- Fe3Co2Pt2 (space group Cmmm): ML-r²SCAN atomization energy per atom with SOC 4.95 eV per atom
- La3Au2Zn3 (space group Cmcm): ML-r²SCAN atomization energy per atom with SOC 3.50 eV per atom
- La2HfGaCu4Pd2 (space group Pmmm): ML-r²SCAN atomization energy per atom with SOC 4.46 eV per atom
- Ti2Mn2Zn3FeIr4 (space group Amm2): ML-r²SCAN atomization energy per atom with SOC 4.69 eV per atom
- Ca3TiTa3Co8 (space group R-3m): ML-r²SCAN atomization energy per atom with SOC 4.73 eV per atom
- Lu4C3As (space group P63/mmc): ML-r²SCAN atomization energy per atom with SOC 6.13 eV per atom
- CuMg$_4$Sn$_2$ (space group P4$_2$/mnm, #136): ML-r²SCAN atomization energy per atom with SOC 2.49 eV per atom
- HgGeTe (space group Pnma): ML-r²SCAN atomization energy per atom with SOC 2.07 eV per atom
- Y$_3$Mg$_3$BiIrAu (space group P4/mmm, #123): ML-r2SCAN+rVV10 atomization energy per atom with SOC 4.11 eV per atom
- Sr$_3$Ca$_6$Zr$_3$Fe$_4$Ru$_2$ (space group P4/mmm, #123): ML-r²SCAN atomization energy per atom with SOC 3.61 eV per atom
- Y$_7$Mn$_5$Bi$_2$B$_5$ (space group Cmcm, #63): ML-r2SCAN+rVV10 atomization energy per atom with SOC 4.88 eV per atom
- Ca$_2$Pd$_6$InB (space group R$\bar{3}$m, #166): ML-r²SCAN atomization energy per atom with SOC 4.36 eV per atom
- HfRhPdCu (space group Pmmm, #47): ML-r²SCAN atomization energy per atom with SOC 5.54 eV per atom
- ScPd$_2$PtAu$_4$ (space group P2/m, #10): ML-r²SCAN atomization energy per atom with SOC 4.40 eV per atom
- Nb$_5$In$_3$ (space group Cmmm, #65): ML-r²SCAN atomization energy per atom with SOC 4.86 eV per atom
- Ca2BiF (space group R-3m): ML-r2SCAN+rVV10 atomization energy per atom with SOC 3.94 eV per atom
- RuZn (space group P4/nmm): ML-r²SCAN atomization energy per atom with SOC 3.85 eV per atom
- Na$_4$TcO$_4$N (space group I4, #79): ML-r²SCAN atomization energy per atom with SOC 4.19 eV per atom
- HfYIr$_2$B$_2$N$_2$ (space group P1, #1): ML-r²SCAN atomization energy per atom with SOC 6.86 eV per atom
- CuGa$_4$SiTe$_8$ (space group P$\bar{4}$2m, #111): ML-r2SCAN+rVV10 atomization energy per atom with SOC 2.99 eV per atom
- SnPd14Pt (space group P4/mmm): ML-r²SCAN atomization energy per atom with SOC 4.27 eV per atom
- Hf$_2$RuSi$_2$ (space group Immm, #71): ML-r²SCAN atomization energy per atom with SOC 6.41 eV per atom
- Ta5Nb4Co2 (space group C2/m): ML-r²SCAN atomization energy per atom with SOC 6.65 eV per atom
- Y$_4$Sb$_3$Te$_2$MoW$_2$S$_4$ (space group P$\bar{4}$m2, #115): ML-r2SCAN+rVV10 atomization energy per atom with SOC 5.15 eV per atom